Surrogate-model predictions

At the ML-predicted r2SCAN+rVV10 level, tetragonal Bi2O2Se(103) covered by orthorhombic CaTiO3(001) shows a work of separation of 1 J/m². According to ML-predicted r2SCAN+rVV10, hexagonal TaS2(0001) covered by orthorhombic VB(111) has a work of separation of 1.6 J/m².